Neural-network predictions for known or invented materials (not first-principles results):

1. β1-Ni3Si: ML-r2SCAN, quasi-harmonic to first order mean linear thermal expansion coefficient at 300 K from r2SCAN 11.1 ppm/°C
2. Zn2GeO3 (R3c, rhombohedral): ML-r²SCAN direction-averaged coefficient of linear thermal expansion (CLTE) at 300 K 4.7 ppm/°C
3. MgNi5As2 (Immm, orthorhombic): ML-r2SCAN+rVV10, quasi-harmonic to first order mean linear thermal expansion coefficient at 300 K from r2SCAN 13.6 ppm/°C
4. Zr5NiGe3 (P6_3/mcm, hexagonal): ML-r2SCAN, quasi-harmonic to first order mean linear thermal expansion coefficient at 300 K from r2SCAN 9.2 ppm/°C
5. TcCoB2 (Pmc2_1, orthorhombic): ML-r2SCAN, quasi-harmonic to first order mean linear thermal expansion coefficient at 300 K from r2SCAN 7.0 ppm/°C
6. CoB (I4/mcm, tetragonal): ML-r²SCAN direction-averaged coefficient of linear thermal expansion (CLTE) at 300 K 7.6 ppm/°C
7. Zn3Ga2Sb8Pb3 (P2_12_12_1, orthorhombic): ML-r2SCAN+rVV10 direction-averaged coefficient of linear thermal expansion (CLTE) at 300 K 9.1 ppm/°C
8. Gd6CdPbO2 (Pm-3m, cubic): ML-r2SCAN, quasi-harmonic to first order mean linear thermal expansion coefficient at 300 K from r2SCAN 12.2 ppm/°C
9. Zr3Ag4Zn2 (Cccm, orthorhombic): ML-r2SCAN+rVV10, quasi-harmonic to first order mean linear thermal expansion coefficient at 300 K from r2SCAN 12.6 ppm/°C
10. Cd2HgS3 (Imm2): ML-r2SCAN+rVV10 direction-averaged coefficient of linear thermal expansion (CLTE) at 300 K 3.1 ppm/°C
11. Ga4AsP3 (P-43m): ML-r²SCAN direction-averaged coefficient of linear thermal expansion (CLTE) at 300 K 5.6 ppm/°C
12. Te4C9Se8O3 (R-3m, rhombohedral): ML-r²SCAN direction-averaged coefficient of linear thermal expansion (CLTE) at 300 K 17.6 ppm/°C
13. La6CBi2 (Fm-3m, cubic): ML-r²SCAN direction-averaged coefficient of linear thermal expansion (CLTE) at 300 K 12.4 ppm/°C
14. U2Co3Si (P6_3/mmc, hexagonal): ML-r2SCAN, quasi-harmonic to first order mean linear thermal expansion coefficient at 300 K from r2SCAN 9.9 ppm/°C
15. Tm3Cu3Sb4 (I2_13, cubic): ML-r2SCAN, quasi-harmonic to first order mean linear thermal expansion coefficient at 300 K from r2SCAN 14.5 ppm/°C
16. Ti2N2Se (P6_3/mmc, hexagonal): ML-r²SCAN direction-averaged coefficient of linear thermal expansion (CLTE) at 300 K 9.0 ppm/°C